Values estimated by a neural network.

ML-r²SCAN run on a-HfSiO4/crystalline Ta interface (remark: a learned potential made the glass) finished: work of separation with slabs frozen at the interface geometry = 2.6 J m⁻²
ML-r²SCAN run on Sr-Pt-Sn compound Sr5Pt2Sn (I4/mcm) finished: B_0 = 35 GPa